Estimates for ideal, clean interfaces

Task: estimate the ML-r2SCAN+rVV10 result for NiAs (10-10) (P63/mmc) on Rh (110) (Fm-3m).
Answer: interface separation energy 3.52 J m-2

Task: estimate the ML-r2SCAN+rVV10 result for Pm-3m LaCd(100) on F-43m GaAs(100) (remark: this method failed a lab check: work of separation).
Answer: interface separation energy 3.32 J m-2

Task: estimate the ML-r2SCAN+rVV10 result for La (111) (Fm-3m) on B13C2 (0001) (R-3m).
Answer: interface separation energy 3.84 J m-2

Task: estimate the ML-r2SCAN+rVV10 result for Fm-3m ZrB12(100) on Fm-3m ZrC(100).
Answer: interface separation energy 3.06 J m-2

Task: estimate the ML-r2SCAN+rVV10 result for Fd-3m Fe3O4(100) on Pm-3m ScAl3(110).
Answer: interface separation energy 2.52 J m-2

Task: estimate the ML-r2SCAN+rVV10 result for Ni2B (110) (I4/mcm) on CoGe (110) (C2/m).
Answer: interface separation energy 3.58 J m-2

Task: estimate the ML-r2SCAN+rVV10 result for Y2C3 (100) (I-43d) on ZnSe (100) (F-43m) (remark: this method failed a lab check: work of separation).
Answer: interface separation energy 1.78 J m-2

Q: What does ML-r2SCAN+rVV10 give for YB4 (100) (P4/mbm) on KNdS2 (0001) (R-3m) (remark: this method failed a lab check: work of separation)?
A: The interface separation energy is 1.11 J m-2.